Hg₅Mn₂Ba₂SeO₁₄ (Ccc2) / ML-r²SCAN+rVV10 shifted to the HSE06 gap / photon energy at which the direct absorption coefficient reaches 1 μm⁻¹ 2.70 eV
AgIn₂Ca₂I₅Cl₆ (P1̄) / ML-r²SCAN+rVV10 shifted to the HSE06 gap / photon energy at which the direct absorption coefficient reaches 1 μm⁻¹ 3.46 eV